Estimates from a network trained on simulations for real and hypothetical materials (not simulated directly)

ML-DFT (r2SCAN) run on Tl2TiO5 (C2/c, #15) finished: electronic dielectric permittivity ε_el (r2SCAN meta-GGA) = 6.58
ML-DFT (r2SCAN) run on amorphous Ge36Sb12Se38S14 (remark: a learned potential made the glass) finished: static dielectric constant = 19.0
ML-r2SCAN+rVV10 run on Si20H18N4O12S2 (P-1, #2) finished: m_h* = 4.1 m_e
ML-DFT (r2SCAN) run on Y3Al3Ni4IrPt14 (R3m, #160) finished: predicted energy gap = 0.00 eV
ML-DFT (r2SCAN) run on crystalline NbTaC2 gate electrode on amorphous Al2O3, with 4.5 O/nm² at the interface (remark: a learned potential made the glass) finished: unrelaxed W_ad = 2.25 J/m^2
ML-DFT (r2SCAN) run on CoIr2(20-1) surface (Cm, #8) finished: γ_surf = 2.39 J/m^2
ML-r2SCAN+rVV10 with HSE06 band edges run on Mo(110)/Sb2O3(100) interface finished: n-type barrier height = 1.11 eV
ML-hybrid DFT (HSE06) run on Mg2AsPO7(10-1) surface (Pc, #7), from the bulk band edges finished: IP = 9.01 eV
ML-DFT (r2SCAN) run on AgAsSe2 (P4mm, #99) finished: ω_p = 0.96 eV
ML-r2SCAN+rVV10 run on two-layer Nb2CuSe4 slab (remark: this method failed a lab check) finished: energy per unit area required to separate the layers = 0.402 J/m^2
ML-HSE06 with spin–orbit coupling run on Hg0.0625Cd0.9375S/In0.125Ga0.875As interface, strained to InP (001) (remark: this method failed a lab check) finished: conduction band lineup (second layer measured from the first layer) = 0.12 eV
ML-r2SCAN+rVV10 with HSE06 band edges run on W(110) on ZnO(10−10) (wurtzite structure) finished: n-type barrier height = -0.18 eV
an ML model of the study of a defect (r2SCAN, against HSE06's band edges, with one trapped carrier's self-interaction removed) run on alpha-Al4SiC4, P interstitial (P_i) (remark: further charges may be stable) finished: defect formation energy at mid-gap under the most favorable growth conditions = 4.93 eV
ML-DFT (r2SCAN) run on NiAgPd8Pt3 (I4/mmm, #139) finished: shear modulus = 63 GPa
ML-DFT (r2SCAN) run on BaYCuTe3(011) surface (Cmcm, #63) finished: γ_surf = 0.38 J/m^2
ML-hybrid DFT (HSE06) run on Fe3Ag5Bi3S12 (Pcca, #54), Bi-on-S antisite defect (Bi_S) (remark: further charges may be stable) finished: donor level (+1/0) above E_v = 0.54 eV
ML-r2SCAN with HSE06 band edges run on Tb2Ti2O5S2 (I4/mmm, #139), Mg substitutional on Tb (Mg_Tb), at the allowed chemical potentials that minimize its formation energy (remark: further charges may be stable) finished: defect formation energy at mid-gap = 1.21 eV
ML-DFT (r2SCAN) run on NbRu3Ga4 (Im-3m, #229) finished: ΔH_f = -0.31 eV per atom
ML-DFT (r2SCAN) run on Zr5TiGe4 (P4/m, #83) finished: shear modulus = 88 GPa
ML-r2SCAN+rVV10 run on amorphous In2O3–Ga2O3–SnO2–HfO2 (32.1 mol% In2O3, 20.6 mol% Ga2O3, 26 mol% SnO2, 21.4 mol% HfO2) (remark: a learned potential made the glass) finished: energy of formation ΔE_f = -2.13 eV per atom
ML-DFT (r2SCAN) run on MnZnGa (Cmcm) finished: bulk modulus B_0 = 87 GPa
ML-r2SCAN with HSE06's shift run on amorphous Ga41Ge23Te36 (remark: a learned potential made the glass; this method failed a lab check) finished: predicted Tauc optical gap = 0.75 eV
ML-r2SCAN with HSE06 band edges run on SrTiN2 (P4/nmm, #129), Nb substitutional on Ti (Nb_Ti) (remark: further charges may be stable) finished: donor level (+1/0) above E_v = 2.01 eV
ML-DFT (r2SCAN) run on Mn2Ni5Ga(001) surface (I4/mmm, #139) finished: workfunction = 4.31 eV
ML-r2SCAN with HSE06's shift run on amorphous In66Ge21Ir13 oxide (remark: a learned potential made the glass; this method failed a lab check) finished: predicted Tauc optical gap = 2.60 eV
ML-r2SCAN+U+rVV10 run on CrRhCl6 (Cmmm, #65) finished: electron effective mass = 3.0 m_e
ML-hybrid DFT (HSE06) run on CoHf2O5 (P63/mmc, #194) finished: predicted energy gap = 3.57 eV
ML-DFT (r2SCAN) run on fcc gold, dilute Ru impurity finished: heat of solution with respect to the pure elemental solute = 1.41 eV
ML-r2SCAN+U, with HSE06's ε∞ run on Li5Fe3Ir2O10 (P1, #1) finished: static k value = 20.0
ML-DFT (r2SCAN) run on HfGa3Mo2P3(0001) surface (P3m1, #156) finished: γ_surf = 0.81 J/m^2
ML-r2SCAN with hybrid band edges run on amorphous Al0.7Sc0.3O1.29P0.14 in contact with GaN (remark: a learned potential made the glass; this method failed a lab check) finished: electron barrier height = 2.56 eV
ML-r2SCAN+rVV10 run on Immm Nb3B4(001) on C2/c YNbO4(010), fit 2 (remark: this method failed a lab check) finished: work per unit area to separate the interface into two free surfaces = 1.89 J/m^2